Values estimated by a neural network for known or invented materials (not calculations).

Calculations on monoclinic AgTl3ScCsGe2Cl12 [No. 15] with ML-r2SCAN+rVV10 shifted to the HSE06 gap yield an onset of direct absorption at 10 per μm of 4.1 eV. With ML-r2SCAN+U shifted to the HSE06 gap, we obtain for triclinic Na5Pb5O14 [No. 1] an onset of direct absorption at 10 per μm of 2.8 eV. With ML-r2SCAN shifted to the HSE06 gap, we obtain for monoclinic YbPb2SbO6 [No. 12] an onset of direct absorption at 10 per μm of 4.6 eV. With ML-r2SCAN shifted to the HSE06 gap, we obtain for tetragonal BeHgZn2S4 [No. 121] an onset of direct absorption at 10 per μm of 3.8 eV. With ML-r2SCAN shifted to the HSE06 gap, we obtain for RbC2AsH6S2 [C2/c] an onset of direct absorption at 10 per μm of 4.7 eV. Calculations on trigonal GaCu2GdSr2O7 [No. 144] with ML-r2SCAN shifted to the HSE06 gap yield an onset of direct absorption at 10 per μm of 3.6 eV. Calculations on monoclinic C8H16CuF6P4O4V [No. 13] with ML-r2SCAN+rVV10 shifted to the HSE06 gap yield an onset of direct absorption at 10 per μm of 5.1 eV. With ML-r2SCAN+rVV10 shifted to the HSE06 gap, we obtain for Ge12H8Br2N2O2Ru [Pc] an onset of direct absorption at 10 per μm of 2.9 eV. With ML-r2SCAN+rVV10 shifted to the HSE06 gap, we obtain for triclinic GaSeS [No. 1] an onset of direct absorption at 10 per μm of 2.8 eV. Calculations on orthorhombic Hg4Ni3ZnCs4F24 [No. 47] with ML-r2SCAN shifted to the HSE06 gap yield an onset of direct absorption at 10 per μm of 2.4 eV. With ML-r2SCAN shifted to the HSE06 gap, we obtain for Li3Sc3Si4Ge2O18 [Cc] an onset of direct absorption at 10 per μm of 7.0 eV. Calculations on CrTi2V3(IO4)6 [P1] with ML-r2SCAN+U shifted to the HSE06 gap yield an onset of direct absorption at 10 per μm of 3.6 eV. Calculations on orthorhombic K2Sr2Se3O12 [No. 19] with ML-r2SCAN shifted to the HSE06 gap yield an onset of direct absorption at 10 per μm of 7.0 eV. Calculations on SrLaMnSbSe6 [Pc] with ML-r2SCAN+U shifted to the HSE06 gap yield an onset of direct absorption at 10 per μm of 1.7 eV. Calculations on monoclinic Li2UO8Se2 [No. 14] with ML-r2SCAN shifted to the HSE06 gap yield an onset of direct absorption at 10 per μm of 4.8 eV. Calculations on tetragonal Al8H24Ge4MnZn2S10 [No. 82] with ML-r2SCAN+rVV10 shifted to the HSE06 gap yield an onset of direct absorption at 10 per μm of 4.3 eV. With ML-r2SCAN+rVV10 shifted to the HSE06 gap, we obtain for Rb3ScBr6 [C2] an onset of direct absorption at 10 per μm of 5.0 eV. Calculations on tetragonal BeRb3Cl5 [No. 140] with ML-r2SCAN+rVV10 shifted to the HSE06 gap yield an onset of direct absorption at 10 per μm of 7.8 eV. Calculations on monoclinic ZnAg3F7 [No. 8] with ML-r2SCAN shifted to the HSE06 gap yield an onset of direct absorption at 10 per μm of 1.7 eV. Calculations on orthorhombic C5H5BF4KSbO [No. 57] with ML-r2SCAN+rVV10 shifted to the HSE06 gap yield an onset of direct absorption at 10 per μm of 5.0 eV. Calculations on trigonal BaGa2O4 (barium gallate) [No. 162] with ML-r2SCAN shifted to the HSE06 gap yield an onset of direct absorption at 10 per μm of 5.6 eV. With ML-r2SCAN shifted to the HSE06 gap, we obtain for trigonal Cr2GaKO8 [No. 164] an onset of direct absorption at 10 per μm of 4.1 eV. With ML-r2SCAN shifted to the HSE06 gap, we obtain for monoclinic K2PdSe2O6 [No. 12] an onset of direct absorption at 10 per μm of 4.5 eV. Calculations on K3Rb4Tl3In2Br12 [C2/m] with ML-r2SCAN+rVV10 shifted to the HSE06 gap yield an onset of direct absorption at 10 per μm of 3.9 eV.